A machine-learned model estimated all of the following values to approximate the stated functional; they are not calculations or measurements. Some random noise has been added.

Estimated r²SCAN predicts the dopant segregation energy for an interface between YCu2 (relaxed from COD 2310298) and Si(111) containing one fluorine atom in an interstitial position (remark: an idealized interface) to be -2.3 eV.
For a single aluminum interstitial placed at the Be5Au-on-Si(110) interface (remark: an idealized interface), the interfacial dopant segregation energy at the estimated r²SCAN level of theory is -1.80 eV.
For the segregation energy (dopant energy at the best interface site minus that inside the semiconductor) for the Al2O3/Si(100) interface with aluminum at an interstitial site (remark: an idealized interface; a learned potential made the glass), the estimated r²SCAN value is -1.9 eV.
Density functional theory with estimated r²SCAN puts the segregation energy (dopant energy at the best interface site minus that inside the semiconductor) for platinum at an interstitial site sitting between the Hf2Cu film and the Si(110) surface (remark: an idealized interface) at -2.9 eV.
Turning to one zirconium atom in an interstitial position located at the Si(111)/Sb boundary (remark: an idealized interface), the estimated r²SCAN segregation energy amounts to about -2.3 eV.
